Compound & Space group & Method & Remark & Result \\
\hline
Mg5 Te4 & I4/m, tetragonal & ML-r2SCAN+U & - & average linear thermal expansion coefficient at room temperature 14 ×10⁻⁶ K⁻¹ \\
FeAl$_3$Si$_2$(001) deposited on MoO$_3$(100) & - & ML-r2SCAN+rVV10 with HSE06 band edges & this method failed a lab check & Schottky barrier to the conduction band 0.2 eV \\
YPt$_3$(100)/ScNbO$_4$(110) junction & - & ML-r2SCAN+rVV10 & this method failed a lab check & work of separation 1.6 J m-2 \\
FeB$_4$–InGaAs$_2$(001) interface & - & ML-r2SCAN & - & interface energy per unit area 1.9 J m-2 \\